Task: estimate the ML-r2SCAN result for a-Ta₄₈Si₅₂ (remark: a learned potential made the glass).
Answer: volumetric mass density 10.9 g cm⁻³

Task: estimate the ML-r²SCAN+rVV10 result for a-(TiO₂)₀.₆₂₂(BaO)₀.₂₄₅(HfO₂)₀.₁₁₂(Ga₂O₃)₀.₀₂ (remark: a learned potential made the glass).
Answer: volumetric mass density 5.0 g cm⁻³

Q: What does ML-r²SCAN+rVV10 give for a-Si₀.₈₉Y₀.₁₁O₀.₈₁₆N₀.₇₅₃ (remark: a learned potential made the glass)?
A: The volumetric mass density is 3.0 g cm⁻³.

Q: What does ML-r²SCAN+rVV10 give for amorphous Ge29Te40Se31 (remark: a learned potential made the glass)?
A: The volumetric mass density is 4.9 g cm⁻³.

Q: What does ML-r²SCAN+rVV10 give for a-(Ga₂O₃)₀.₃₅₅(In₂O₃)₀.₁₉(ZnO)₀.₃₄₇(Al₂O₃)₀.₁₀₇ (remark: a learned potential made the glass)?
A: The volumetric mass density is 5.4 g cm⁻³.

Q: What does ML-r²SCAN+rVV10 give for a-Al₂₉Se₇₁ (remark: a learned potential made the glass)?
A: The volumetric mass density is 3.9 g cm⁻³.

Q: What does ML-r²SCAN+rVV10 give for amorphous Zr44Te25Ti23Al8 oxide (remark: a learned potential made the glass)?
A: The volumetric mass density is 5.0 g cm⁻³.

Task: estimate the ML-r²SCAN+rVV10 result for a-Ga₈Ge₁₆As₁₂Te₆₄ (remark: a learned potential made the glass).
Answer: volumetric mass density 5.4 g cm⁻³

Task: estimate the ML-r²SCAN+rVV10 result for a-Ge₁₉Si₃₁P₁₇Te₃₃ (remark: a learned potential made the glass).
Answer: volumetric mass density 4.2 g cm⁻³

Task: estimate the ML-r2SCAN result for Fe₃₈Co₁₇Ta₆B₃₉ amorphous alloy (remark: a learned potential made the glass).
Answer: volumetric mass density 8.2 g cm⁻³

Task: estimate the ML-r²SCAN+rVV10 result for a-(La₂O₃)₀.₁₉(ZrO₂)₀.₂₈₆(SiO₂)₀.₂₆₂(BaO)₀.₂₆₂ (remark: a learned potential made the glass).
Answer: volumetric mass density 5.1 g cm⁻³

Q: What does ML-r²SCAN+rVV10 give for a-Ge₃₄Te₂₀S₄₆ (remark: a learned potential made the glass)?
A: The volumetric mass density is 3.7 g cm⁻³.

Q: What does ML-r²SCAN+rVV10 give for a-Sb₅Te₄₀S₅₅ (remark: a learned potential made the glass)?
A: The volumetric mass density is 4.1 g cm⁻³.

Task: estimate the ML-r²SCAN+rVV10 result for amorphous Si53Ge33Ti9Co5 oxide (remark: a learned potential made the glass).
Answer: volumetric mass density 2.9 g cm⁻³

Task: estimate the ML-r²SCAN+rVV10 result for a-La₀.₈₁Al₀.₁₄Hf₀.₀₅O₁.₂₀₆N₀.₂₁₃ (remark: a learned potential made the glass).
Answer: volumetric mass density 6.1 g cm⁻³

Task: estimate the ML-r²SCAN+rVV10 result for amorphous Zn81Ti19 oxide (remark: a learned potential made the glass).
Answer: volumetric mass density 5.2 g cm⁻³

Task: estimate the ML-r²SCAN+rVV10 result for a-(TeO₂)₀.₇₀₁(SiO₂)₀.₁₆₅(TiO₂)₀.₁₀₃(In₂O₃)₀.₀₃₁ (remark: a learned potential made the glass).
Answer: volumetric mass density 5.0 g cm⁻³

Task: estimate the ML-r2SCAN result for amorphous Fe52N48 (remark: a learned potential made the glass).
Answer: volumetric mass density 5.8 g cm⁻³

Task: estimate the ML-r²SCAN+rVV10 result for amorphous Ni68Al32 oxide (remark: a learned potential made the glass).
Answer: volumetric mass density 4.7 g cm⁻³

Q: What does ML-r²SCAN+rVV10 give for a-(SiO₂)₀.₇₁(La₂O₃)₀.₁₇₄(Lu₂O₃)₀.₁₁₆ (remark: a learned potential made the glass)?
A: The volumetric mass density is 4.7 g cm⁻³.

Q: What does ML-r2SCAN give for Ni₄₀Ta₃₄Zr₁₅P₁₁ amorphous alloy (remark: a learned potential made the glass)?
A: The volumetric mass density is 11.3 g cm⁻³.

Task: estimate the ML-r²SCAN+rVV10 result for amorphous Ti77Bi23 oxide (remark: a learned potential made the glass).
Answer: volumetric mass density 5.3 g cm⁻³

Q: What does ML-r²SCAN+rVV10 give for a-Al₂₄Sc₈Se₆₈ (remark: a learned potential made the glass)?
A: The volumetric mass density is 4.0 g cm⁻³.

Task: estimate the ML-r²SCAN+rVV10 result for amorphous La62Ta26Hf12 oxide (remark: a learned potential made the glass).
Answer: volumetric mass density 7.2 g cm⁻³